Estimated by a model fitted to DFT

Within estimated r2SCAN+rVV10, NiAl (110) on Nb$_{5}$Se$_{4}$ (100) is found to have an interface separation energy of 0.79 J m⁻².
Ir$_{2}$P (111) on Ag (110) was studied in estimated r2SCAN+rVV10, where its interface separation energy equals 2.33 J m⁻².
TiAl$_{3}$ (001) on RbNdO$_{2}$ (10$\bar{1}$4) was studied in estimated r2SCAN+rVV10 (remark: this method failed a lab check: work of separation), where its interface separation energy equals 1.28 J m⁻².
Ru$_{5}$Si$_{3}$ (010) on BaCO$_{3}$ (001) was studied in estimated r2SCAN+rVV10 (remark: this method failed a lab check: work of separation), where its interface separation energy equals 0.66 J m⁻².
Mo$_{5}$Si$_{3}$ (100) on FeRh (100) was studied in estimated r2SCAN+rVV10, where its interface separation energy equals 4.78 J m⁻².
Within estimated r2SCAN+rVV10, Pm-3m ScPd3(111) on P3121 GeO2(10-10) (remark: this method failed a lab check: work of separation) is found to have an interface separation energy of 3.09 J m⁻².
P63/mmc V2GaC(0001) on P63/mmc Cr2AlC(0001) was studied in estimated r2SCAN+rVV10, where its interface separation energy equals 6.76 J m⁻².
AlF$_{3}$ (01$\bar{1}$2) on AuI (001) was studied in estimated r2SCAN+rVV10, where its interface separation energy equals 0.2 J m⁻².
ZrH$_{2}$ (101) on Bi (0001) was studied in estimated r2SCAN+rVV10, where its interface separation energy equals 0.76 J m⁻².
Within estimated r2SCAN+rVV10, an Y (0001)/MgF$_{2}$ (100) (rutile structure) stack (remark: this method failed a lab check: a work of adhesion's change between two substrates) is found to have a work of interfacial separation per unit area of 0.79 J m⁻².
Within estimated r2SCAN+rVV10, CoSi (100) on CsF (100) (remark: this method failed a lab check: work of separation) is found to have an interface separation energy of 0.5 J m⁻².
Within estimated r2SCAN+rVV10, NbSe$_{2}$ (0001) on Ca$_{2}$ZnN$_{2}$ (001) (remark: this method failed a lab check: work of separation) is found to have an interface separation energy of 0.85 J m⁻².
Within estimated r2SCAN+rVV10, TaO$_{2}$ (100) on V$_{2}$C (010) is found to have an interface separation energy of 3.37 J m⁻².
hexagonal NbN (10$\bar{1}$0) on Ag$_{2}$SO$_{4}$ (001) was studied in estimated r2SCAN+rVV10 (remark: this method failed a lab check: work of separation), where its interface separation energy equals 1.15 J m⁻².
Within estimated r2SCAN+rVV10, YPt$_{3}$ (100) on Li (110) is found to have an interface separation energy of 3.71 J m⁻².
Within estimated r2SCAN+rVV10, YRh$_{2}$ (110) on AlGaN$_{2}$ (100) [wurtzite (11-20)] (remark: this method failed a lab check: work of separation) is found to have an interface separation energy of 2.41 J m⁻².